## a-Si₀.₁₄₉C₀.₅₇₄N₀.₂₇₇:H (6 at.% H, density 2.419 g/cm³)
ML-r2SCAN+rVV10 results
remark: a learned potential made the glass
formation energy: -0.09 eV/atom

## amorphous Ti68Ni22H9N1 at 1.797 g/cm³
ML-r2SCAN+rVV10 results
remark: a learned potential made the glass
formation energy: -0.15 eV/atom

## amorphous zirconium tantalum silicon oxide (Ta/(Zr+Ta+Si) = 0.32, Si/(Zr+Ta+Si) = 0.21)
ML-r2SCAN+rVV10 results
remark: a learned potential made the glass
formation energy: -3.28 eV/atom

## a-H-P-N (25 at.% P and 9 at.% N, balance H, density 1.966 g/cm³)
ML-r2SCAN+rVV10 results
remark: a learned potential made the glass
formation energy: -0.11 eV/atom

## amorphous Ni94Ta4P2
ML-r2SCAN meta-GGA results
remark: a learned potential made the glass
formation energy: 0.05 eV/atom

## amorphous Y/La-doped Ga₂O₃ (15 cation % Y and 8 cation % La)
ML-r2SCAN+rVV10 results
remark: a learned potential made the glass
formation energy: -2.44 eV/atom

## amorphous aluminum phosphorus sodium oxide (P/(Al+P+Na) = 0.28, Na/(Al+P+Na) = 0.16)
ML-r2SCAN+rVV10 results
remark: a learned potential made the glass
formation energy: -2.90 eV/atom

## a-S-P-Ag (20 at.% P and 6 at.% Ag, balance S)
ML-r2SCAN+rVV10 results
remark: a learned potential made the glass
formation energy: -0.05 eV/atom

## amorphous Sn41In25Si21Zn13 oxide
ML-r2SCAN+rVV10 results
remark: a learned potential made the glass
formation energy: -2.00 eV/atom

## amorphous As33Ge25S27Se15
ML-r2SCAN+rVV10 results
remark: a learned potential made the glass
formation energy: -0.09 eV/atom

## amorphous Mo71La29 oxynitride with 13% N
ML-r2SCAN+rVV10 results
remark: a learned potential made the glass
formation energy: -2.59 eV/atom

## amorphous B74N14Al12 at 2.272 g/cm³
ML-r2SCAN+rVV10 results
remark: a learned potential made the glass
formation energy: -0.11 eV/atom